formula; space group; theory; result
Tl₂In₄O₉; Immm; ML-r2SCAN meta-GGA; orientation-averaged linear expansion coefficient α(300 K) 7 ppm/°C
MgCo₂O₄; P4₁22; ML-r2SCAN meta-GGA; orientation-averaged linear expansion coefficient α(300 K) 6 ppm/°C
Zn₃Cr₄N; R3̄m; ML-r2SCAN, quasi-harmonic to first order; r²SCAN orientation-averaged coefficient of linear thermal expansion at room temperature 13 ppm/°C
Gd₃PdN₇; Cmc2₁; ML-r2SCAN meta-GGA; orientation-averaged linear expansion coefficient α(300 K) 10 ppm/°C
Ba₄P₂O; I4/mmm; ML-r2SCAN meta-GGA; orientation-averaged linear expansion coefficient α(300 K) 17 ppm/°C
PtSi₂O₆; P1̄; ML-r2SCAN, quasi-harmonic to first order; r²SCAN orientation-averaged coefficient of linear thermal expansion at room temperature 7 ppm/°C
Fe₂Zn; P3̄m1; ML-r2SCAN, quasi-harmonic to first order; r²SCAN orientation-averaged coefficient of linear thermal expansion at room temperature 14 ppm/°C
U₃Fe₂C₅; Cm; ML-r2SCAN meta-GGA; orientation-averaged linear expansion coefficient α(300 K) 8 ppm/°C